Output of a DFT surrogate (not calculations):

[ML-r2SCAN+rVV10] AuLa₅Se₈ [I-4]: estimated band-gap energy = 1.58 eV
[ML-r2SCAN] VMn3P4 [Pm], (110) surface: workfunction = 4.85 eV
[ML-r2SCAN+rVV10 with HSE06 band edges] Al(001) bonded to Bi₂O₃(010): barrier height ΦBn = 0.92 eV
[ML-r2SCAN with HSE06 band edges] Al₂Cu₂TeSe₃ [C2], platinum substituting for copper (PtCu), at the allowed chemical potentials that minimize its formation energy (remark: further charges may be stable): formation energy for EF in the middle of the band gap = 2.14 eV
[ML-r2SCAN+rVV10] amorphous In36Sn25N22Li17 oxide (remark: a learned potential made the glass): formation energy relative to the pure elements = -1.81 eV per atom
[ML-r2SCAN] Eu6BrO12 [R-3]: formation energy from the elements = -2.54 eV per atom
[ML-r2SCAN+rVV10] N [P-1], (-111) face, from the bulk band edges: ionization energy = 8.19 eV
[ML-r2SCAN] Mo₂SmAgO₈ [C2/c]: bulk modulus B = 105 GPa
[ML-r2SCAN] a-Nb₀.₅₆Bi₀.₄₄O₂.₀₆ (remark: a learned potential made the glass): low-frequency dielectric constant = 28.4
[ML-r2SCAN+rVV10] Fm-3m Ca(111) on P-3m1 La2O3(0001) (remark: this method failed a lab check): work per unit area to separate the interface into two free surfaces = 0.93 J m-2
[ML-r2SCAN on a learned potential's paths] Zn₃Ga₂₀B₆ [C2/m], gallium vacancy (Vac_{Ga}) diffusion, path: the easiest: activation barrier for hopping = 0.43 eV
[ML-r2SCAN+U] MgNi2AsO6 [P1], (001) surface: γ_surf = 1.19 J m-2
[ML-r2SCAN with HSE06's shift] a-Ge₅Sb₂₄Se₇₁ (remark: a learned potential made the glass; this method failed a lab check): estimated Tauc-plot optical bandgap = 1.32 eV
[ML-r2SCAN+rVV10] hexagonal WS₂(0001) on tetragonal Sr₄As₂O(001) (remark: this method failed a lab check): work per unit area to separate the interface into two free surfaces = 0.49 J m-2
[ML-HSE06 + spin-orbit coupling] junction between In₀.₁₈₇₅Ga₀.₈₁₂₅N and Al₀.₈₁₂₅Ga₀.₁₈₇₅N on a (0001) Al₀.₁₈₇₅Ga₀.₈₁₂₅N substrate (remark: this method failed a lab check): hole barrier from the first layer into the second layer = 0.76 eV
[ML-HSE06 + spin-orbit coupling] junction between GaSb and In₀.₄₃₇₅Al₀.₅₆₂₅P₀.₆₂₅Sb₀.₃₇₅ on a (110) InP substrate (remark: this method failed a lab check): electron barrier from the first layer into the second layer = 0.13 eV